{"formula": "AlSI", "sg": "Pca21, No. 29", "case": "substitutional As on the S site", "xc": "an ML model of the study of a defect (r2SCAN+rVV10, against HSE06's band edges)", "remark": "further charges may be stable", "defect formation energy at mid-gap under the most favorable growth conditions [eV]": 0.73}
{"formula": "a-Hf9Ti20W71", "xc": "ML-r²SCAN", "remark": "a learned potential made the glass", "density (d) [g/cm³]": 15.37}